Neither calculated nor measured, every value below is a machine-learned model's estimate of what the named method would find. Some random noise has been added.

For one Cr atom in an interstitial position added to a single Se3V defect in Ge, the trap binding energy (last interstitial only, all species neutral, positive if trapped) at the surrogate HSE06 level of theory is 1.9 eV.
Result for the 1NN complex of Ta substituting for Si with substitutional Ta in Si, surrogate HSE06 level, binding energy (drop in energy from two distant neutral defects to one neutral pair): about 2.43 eV.
The surrogate HSE06 result for the interstitial detachment energy (cost of moving the added interstitial far from the cluster, all species neutral) of germanium containing interstitial Ag attached to the N4V complex is 2.3 eV.
The surrogate HSE06 incremental interstitial binding energy for an interstitial Hf atom bound to the Si3V complex in Ge (remark: all defects neutral) is 3.6 eV.
Within surrogate HSE06, the sequential binding energy (energy with which the preformed neutral cluster holds one further neutral interstitial) for a vacant site bordered by four Ge in substitutional positions in silicon with interstitial Cu attached comes to 3.49 eV.
In surrogate HSE06, the pair binding energy (neutral charge states, negative if unbound) associated with Fe at an interstitial site and Nb substituting for Ge on neighbouring sites in germanium is 1.68 eV.
With exchange and correlation described by surrogate HSE06, the incremental binding energy (separate cluster and interstitial minus the combined complex, all neutral) for one Mn atom in an interstitial position held at a vacancy decorated with two Bi on adjacent substitutional sites in Ge is about 2.1 eV.
